Surrogate-model predictions

Al(111) (Fm-3m)/YSi(001) (Cmcm) interface
functional: estimated r²SCAN+rVV10
work of separation per unit area: 1.71 J/m^2

Ta(110) (Im-3m)/Ir3Si4(100) (Pnma) interface
functional: estimated r²SCAN+rVV10
work of separation per unit area: 4.31 J/m^2

Ti(0001) on NiSi(011) (MnP structure)
functional: estimated r²SCAN+rVV10
remark: this method has passed no lab check, and failed one on pairs that react
interface separation energy: 4.4 J/m^2

Fd-3m LaMg2(111) on I41/amd Sn(110)
functional: estimated r²SCAN+rVV10
work of separation per unit area: 2.36 J/m^2

RbAu(110) (Pm-3m)/BaPdS2(110) (Cmcm) interface
functional: estimated r²SCAN+rVV10
work of separation per unit area: 0.62 J/m^2

I4/mcm Hf2Si(001) on P-6m2 MoC(10-10)
functional: estimated r²SCAN+rVV10
work of separation per unit area: 5.54 J/m^2

Mo(110)–LaOBr(001) interface
functional: estimated r²SCAN+rVV10
remark: this method failed a lab check: a work of adhesion's change between two substrates
interface separation energy: 0.61 J/m^2

Pm-3m VRh3(110) on P2/c InTaO4(010)
functional: estimated r²SCAN+rVV10
remark: this method failed a lab check: work of separation
work of separation per unit area: 2.55 J/m^2

LaCd(110) (Pm-3m)/NbN(10-10) (P-6m2) interface
functional: estimated r²SCAN+rVV10
work of separation per unit area: 2.46 J/m^2

PrPt2(110) (Fd-3m)/CuAu3(110) (Pm-3m) interface
functional: estimated r²SCAN+rVV10
work of separation per unit area: 3.22 J/m^2

IrO2(110) (P4_2/mnm)/YSi2(001) (I4_1/amd) interface
functional: estimated r²SCAN+rVV10
work of separation per unit area: 3.41 J/m^2

CrB4(001) (Pnnm)/B6P(10-11) (R-3m) interface
functional: estimated r²SCAN+rVV10
remark: this method failed a lab check: work of separation
work of separation per unit area: 3.62 J/m^2

Zn(0001)–Pd2Si(0001) interface
functional: estimated r²SCAN+rVV10
remark: this method has passed no lab check, and failed one on pairs that react
interface separation energy: 2.09 J/m^2

Mg(0001) (P6_3/mmc)/Ho(10-10) (P6_3/mmc) interface
functional: estimated r²SCAN+rVV10
work of separation per unit area: 1.85 J/m^2

CaO(100) (Fm-3m)/Sr3SiO(010) (Pnma) interface
functional: estimated r²SCAN+rVV10
work of separation per unit area: 0.56 J/m^2

MnF2(110) (P4_2/mnm)/K2PdCl4(100) (P4/mmm) interface
functional: estimated r²SCAN+rVV10
work of separation per unit area: 0.21 J/m^2

SiGe(110) (F-43m)/Bi2Te2Se(0001) (R-3m) interface
functional: estimated r²SCAN+rVV10
work of separation per unit area: 0.37 J/m^2

La(001)–RuB2(110) interface
functional: estimated r²SCAN+rVV10
remark: this method has passed no lab check, and failed one on pairs that react
interface separation energy: 2.83 J/m^2

P63/mcm Sc5Ge3(0001) on P4/mmm CoPt(101)
functional: estimated r²SCAN+rVV10
work of separation per unit area: 3.21 J/m^2

HfMo2(110) (Fd-3m)/YB2(10-11) (P6/mmm) interface
functional: estimated r²SCAN+rVV10
work of separation per unit area: 3.58 J/m^2

Zr5Te4(110) (I4/m)/Rh(100) (Fm-3m) interface
functional: estimated r²SCAN+rVV10
work of separation per unit area: 2.74 J/m^2

NiSb2(010) (Pnnm)/Ti2AlC(0001) (P6_3/mmc) interface
functional: estimated r²SCAN+rVV10
work of separation per unit area: 2.98 J/m^2

Ir(001) on SrVO3(110) (cubic perovskite structure)
functional: estimated r²SCAN+rVV10
remark: this method has passed no lab check, and failed one on pairs that react
interface separation energy: 1.79 J/m^2

Sb(0001) (R-3m)/Pt3Ge(101) (I4/mcm) interface
functional: estimated r²SCAN+rVV10
work of separation per unit area: 1.39 J/m^2

Ga(010)–Ta-ended tungsten carbide-type TaN(10−12) interface
functional: estimated r²SCAN+rVV10
remark: this method has passed no lab check, and failed one on pairs that react
interface separation energy: 3.39 J/m^2

Fm-3m Rh(100) on R3c LiTaO3(11-20)
functional: estimated r²SCAN+rVV10
remark: this method failed a lab check: work of separation
work of separation per unit area: 1.66 J/m^2

KMgH3(100) (Pm-3m)/BaTe3(001) (P-42_1m) interface
functional: estimated r²SCAN+rVV10
work of separation per unit area: 0.53 J/m^2

Li3TaO4(001) (C2/c)/Ba2In2O5(100) (Ima2) interface
functional: estimated r²SCAN+rVV10
work of separation per unit area: 1.73 J/m^2

LaGa2(0001) (P6/mmm)/NdB6(111) (Pm-3m) interface
functional: estimated r²SCAN+rVV10
work of separation per unit area: 1.91 J/m^2

TlBr(100) (Pm-3m)/TmOI(001) (P4/nmm) interface
functional: estimated r²SCAN+rVV10
work of separation per unit area: 0.23 J/m^2

TaSb2(20-1) (C2/m)/TiN(100) (Fm-3m) interface
functional: estimated r²SCAN+rVV10
work of separation per unit area: 1.23 J/m^2

P6422 TaSi2(10-11) on Fm-3m TbN(100)
functional: estimated r²SCAN+rVV10
remark: this method failed a lab check: work of separation
work of separation per unit area: 2.56 J/m^2